Calculated results with some random noise added

{"formula": "Sc2O3", "sg": "Ia-3", "case": "Al migration by the interstitial mechanism, bixbyite, charge +3", "xc": "approximate HSE06", "3D migration energy barrier E_m [eV]": 1.2}
{"formula": "diamond cubic Si", "sg": "Fd-3m", "case": "S on Si's site next to interstitial F", "xc": "approximate HSE06", "E_b (E_F at the VBM, isolated defects minus complex) [eV]": 0.39}
{"formula": "TiO2 (titanium dioxide)", "sg": "No. 141", "case": "interstitial platinum (Pt_i) diffusion, anatase, charge state +2", "xc": "approximate HSE06", "3D migration energy barrier E_m [eV]": 1.74}
{"formula": "HfZrO4", "sg": "Pc", "case": "vacancy of O next to a vacancy of O, an ordered alloy", "xc": "approximate HSE06", "E_b (Va_O (q = +2) + Va_O (q = +2) -> (Va_O–Va_O) (q = +4), isolated defects minus complex) [eV]": -0.24}
{"formula": "α-quartz silica", "sg": "No. 154", "case": "fluorine–carbon defect pair (F_i–C_Si)", "xc": "approximate HSE06", "remark": "C_Si–F_i(+1) can rearrange into a lower defect; C_Si–F_i can rearrange into a lower defect; F_i(+1) can rearrange into a lower defect; F_i can rearrange into a lower defect", "E_b (E_F at the VBM, isolated defects minus complex) [eV]": 1.41}
{"formula": "m-hafnia", "case": "yttrium–yttrium defect pair (Y_Hf–Y_Hf)", "xc": "approximate HSE06", "(0/-) level relative to the valence band maximum [eV]": 1.13}
{"formula": "monoclinic ZrO2", "sg": "P21/c", "case": "interstitial F next to interstitial H", "xc": "approximate HSE06", "remark": "F_i–H_i can rearrange into a lower defect; F_i can rearrange into a lower defect", "E_b (F_i (q = -1) + H_i (q = +1) -> (F_i–H_i) (q = 0), isolated defects minus complex) [eV]": 0.22}
{"formula": "GeO2 (germania)", "sg": "No. 152", "case": "interstitial iron (Fe_i) diffusion, α-quartz, charge state +2, unpaired electrons: 4", "xc": "approximate HSE06", "migration barrier E_m in the [0 0 1] direction [eV]": 0.25}
{"formula": "monoclinic gallium(III) oxide", "case": "vacancy–indium defect pair (Va_Ga–In_Ga)", "xc": "approximate HSE06", "remark": "In_Ga–v_Ga can rearrange into a lower defect; v_Ga can rearrange into a lower defect", "E_b (In_Ga (q = 0) + Va_Ga (q = 0) -> (In_Ga–Va_Ga) (q = 0), isolated defects minus complex) [eV]": 0.26}
{"formula": "corundum (aluminum oxide)", "case": "vacancy–chlorine defect pair (Va_O–Cl_O)", "xc": "approximate HSE06", "(2+/+) level relative to the valence band maximum [eV]": 3.86}
{"formula": "TaC", "sg": "Fm-3m", "case": "O migration by the vacancy mechanism, rock-salt, on C's site, paired with a vacancy of C", "xc": "approximate r²SCAN", "3D migration energy barrier E_m [eV]": 3.2}
{"formula": "ZnTe (zinc telluride)", "sg": "No. 216", "case": "interstitial lanthanum (La_i) diffusion, zinc-blende, charge state +3", "xc": "approximate r²SCAN", "remark": "The r2SCAN search in the smaller supercell gave a path whose top lies 0.3 eV above this path's highest saddle in that same cell", "3D migration energy barrier E_m [eV]": 0.69}